Surrogate-model predictions for real and hypothetical materials.

formula & space group & system & method & remark & result \\
\hline
GaAsSb (Sb content 12.5%)–InGaP (In content 31.25%) heterointerface on Si0.5Ge0.5(001) & - & - & ML-HSE06+SOC & this method failed a lab check & electron barrier from the first layer into the second 0.24 eV \\
Hf12Zr6Al3Pd5Pt10 & P63mc & - & ML-r2SCAN & - & plasma frequency 1.68 eV \\
non-crystalline In21.5W11.6O66.9 & - & - & ML-r²SCAN+rVV10 & a learned potential made the glass & density 6.80 g/cm³ \\
In0.125Ga0.875As0.6875P0.3125–AlGaAs (Al content 87.5%) heterointerface on Ge(110) & - & - & ML-HSE06+SOC & this method failed a lab check & electron barrier from the first layer into the second 0.14 eV \\
LaAl0.5Y0.5O3–SrZr0.75Ti0.25O3 heterointerface on YScO3(001) & - & - & an ML model of a dielectric-dependent hybrid+SOC & this method failed a lab check & electron barrier from the first layer into the second -2.25 eV \\
Sr6BeFe9Si8C3(10-11) surface & P-3m1, #164 & - & ML-r2SCAN & - & surface energy 1.23 J/m² \\
non-crystalline GeAsTeS (atomic ratio Ge:As:Te:S = 16:43:7:34) & - & - & ML-r²SCAN+D3 & a learned potential made the glass & formation energy -0.04 eV/atom \\
HfSi2P4 & R-3m, #166 & paired Si-on-P and P-on-Si antisites, charge: 0 & ML-r2SCAN & - & energy to exchange two nearby atoms 1.71 eV \\
Mo2Sb9Ga3(11-20) surface & P-3m1, #164 & - & ML-r2SCAN & - & surface energy 0.69 J/m² \\
LiScH4 & Pnma, #62 & - & ML-r2SCAN & - & energy of formation -0.50 eV per atom \\
BiPd2O4 & I41/a, #88 & - & ML-r2SCAN & - & plasma frequency 2.29 eV \\
non-crystalline YTiTe (atomic ratio Y:Ti:Te = 42:9:49) & - & - & ML-r2SCAN & a learned potential made the glass & formation energy -1.07 eV/atom \\
hexagonal SrAg5(10-10) contact to rhombohedral InGaZnO4(11-20) & - & - & ML-r²SCAN+rVV10 with HSE06 band edges & this method failed a lab check & electron barrier 0.05 eV \\
LaYSn3 & Cmcm & - & ML-r2SCAN & - & predicted band gap 0.00 eV \\
Rh3Se8/ZnS(001) Schottky junction & - & - & ML-r²SCAN with HSE06 band edges & this method failed a lab check & electron barrier 2.01 eV \\
V13S16 & P-1, #2 & Vac_S center & ML-r²SCAN with HSE06 band edges & further charges may be stable & transition level above valence band (0/-1) 0.87 eV \\